A fitted model's guesses for materials that may not exist

| compound | space group | functional | interband ε2 (5 eV) |
|---|---|---|---|
| Mn4NbGe | #119 | ML-r²SCAN | 10.1 |